Estimates, from a fitted model

Columns: ML-estimated stiffness coefficient C11 [GPa]; ML-estimated enthalpy of formation ΔH_f [eV/atom]
Na2SCl6 is 23.3 -1.0
beryllium iodide BeI$_{3}$ is 17.0 -0.55
sodium rubidium fluoride NaRbF$_{2}$ is 73 -2.9
cesium rhodium selenide CsRhSe$_{2}$ is 98 -0.8
MgTiF6 is 141 -3.7
intermetallic AlVPt is 259 -0.69
cesium rubidium chloride CsRbCl$_{2}$ is 36.9 -2.3
intermetallic La$_{3}$Gd$_{2}$Tl is 61 -0.27
intermetallic Nb$_{0.3}$K$_{0.7}$ is 16.3 0.28
dysprosium zirconium oxide Dy$_{2}$Zr$_{2}$O$_{7}$ is 313 -3.8
ZnCe2Ni6 is 175 -0.43
Li$_{0.97}$K$_{0.03}$Ni$_{0.45}$Al$_{0.05}$Co$_{0.5}$O$_{2}$ is 250 -1.7
iron aluminum oxide Fe$_{0.04}$Al$_{1.96}$O$_{3}$ is 430 -3.4
AlCsF$_{16}$Rb$_{4}$Re$_{2}$ is 52 -2.9
Tb4Yb3MgRu is 64 -0.19
indium tantalum telluride InTaTe$_{4}$ is 54 -0.38
Mo0.94Zr0.06N0.86 is 549 -0.53
intermetallic Nd$_{0.4}$Dy$_{0.6}$ is 64 -0.06
zirconium tantalum boride Zr$_{0.92}$Ta$_{0.08}$B$_{1.97}$ is 572 -1.1
Zn0.05Ni0.95O is 314 -1.3
SrLiF3 is 132 -3.8
Rb6CrTe16 is 30.7 -0.57
intermetallic Fe$_{2}$MnIn is 132 0.02
iron gallium aluminum oxide Fe$_{2.59}$Ga$_{0.048}$Al$_{0.192}$O$_{4}$ is 298 -1.8
Ti5Al3 is 200 -0.36
aluminum gallium copper oxide Al$_{0.41}$Ga$_{0.59}$CuO$_{2}$ is 267 -1.9
RbBaHg3I9 is 24.7 -0.9
LaBaAl4 is 97 -0.43
ZrC2 is 380 -0.48
Ce$_{3}$Fe$_{6}$Si$_{8}$C$_{2}$ is 274 -0.56
HfGd$_{3}$SiPt$_{7}$ is 230 -1.1
magnesium niobium lead oxide Mg$_{0.43}$Nb$_{0.57}$PbO$_{3}$ is 166 -2.3